We take the ML-estimated elastic modulus E of RuSi<sub>2</sub>B<sub>12</sub> to be 389 GPa. We take the ML-estimated elastic modulus E of Y2Zr2O7 to be 249 GPa. We take the ML-estimated elastic modulus E of IrC to be 282 GPa. We take the ML-estimated elastic modulus E of GeTiPd2Sb2 to be 139 GPa. We take the ML-estimated elastic modulus E of GdRh2N2 to be 246 GPa.